{"compound": "Hf6Sn2C", "space_group": "C2/m", "method": "ML-r2SCAN", "elastic constant (C12) [GPa]": 91}
{"compound": "SnTa2O6F2", "space_group": "No. 147", "method": "ML-r2SCAN+rVV10", "elastic constant (C12) [GPa]": 55}
{"compound": "Li2MgSiS4", "space_group": "No. 136", "method": "ML-r2SCAN", "elastic constant (C12) [GPa]": 31}
{"compound": "Y5Pt2In4", "space_group": "Pbam", "method": "ML-r2SCAN", "elastic constant (C12) [GPa]": 52}
{"compound": "NiV3Ge4", "space_group": "Pm", "method": "ML-r2SCAN", "elastic constant (C12) [GPa]": 81}
{"compound": "SrLa2MnO6", "space_group": "No. 194", "method": "ML-r2SCAN+U and HSE06", "elastic constant (C12) [GPa]": 103}
{"compound": "Ag4Au", "space_group": "No. 87", "method": "ML-r2SCAN", "elastic constant (C12) [GPa]": 87}
{"compound": "Hf2CTeSe", "space_group": "No. 156", "method": "ML-r2SCAN+rVV10", "elastic constant (C12) [GPa]": 52}
{"compound": "Cs6MnTe4", "space_group": "No. 46", "method": "ML-r2SCAN+rVV10 and HSE06", "elastic constant (C12) [GPa]": 12}
{"compound": "YTa", "space_group": "No. 63", "method": "ML-r2SCAN", "elastic constant (C12) [GPa]": 50}
{"compound": "TiSi7Te10", "space_group": "No. 160", "method": "ML-r2SCAN", "elastic constant (C12) [GPa]": 21}
{"compound": "NbCoRhGa", "space_group": "No. 216", "method": "ML-r2SCAN", "elastic constant (C12) [GPa]": 191}
{"compound": "SrPd4Sb3", "space_group": "No. 59", "method": "ML-r2SCAN", "elastic constant (C12) [GPa]": 69}
{"compound": "ScMo6S8", "space_group": "P1", "method": "ML-r2SCAN", "elastic constant (C12) [GPa]": 48}
{"compound": "La4CuO2Ba", "space_group": "No. 166", "method": "ML-r2SCAN", "elastic constant (C12) [GPa]": 34}
{"compound": "Ba4Si3O6", "space_group": "No. 1", "method": "ML-r2SCAN+U", "elastic constant (C12) [GPa]": 42}
{"compound": "Zr3SbRh2", "space_group": "No. 123", "method": "ML-r2SCAN", "elastic constant (C12) [GPa]": 121}
{"compound": "P12H12ThN4O4", "space_group": "C2/c", "method": "ML-r2SCAN+rVV10", "elastic constant (C12) [GPa]": 15}
{"compound": "Ba2RhGa", "space_group": "No. 160", "method": "ML-r2SCAN+rVV10", "elastic constant (C12) [GPa]": 29}
{"compound": "Sc16Cu21Ni3Pd24", "space_group": "No. 6", "method": "ML-r2SCAN", "elastic constant (C12) [GPa]": 115}
{"compound": "Ba2BiSbO6", "space_group": "No. 14", "method": "ML-r2SCAN", "elastic constant (C12) [GPa]": 98}
{"compound": "Sr2CaZnBi6Sb", "space_group": "No. 119", "method": "ML-r2SCAN+rVV10", "elastic constant (C12) [GPa]": 35}
{"compound": "Ag2VAlC", "space_group": "No. 123", "method": "ML-r2SCAN", "elastic constant (C12) [GPa]": 71}
{"compound": "ScGa2VO6", "space_group": "No. 146", "method": "ML-r2SCAN+U", "elastic constant (C12) [GPa]": 187}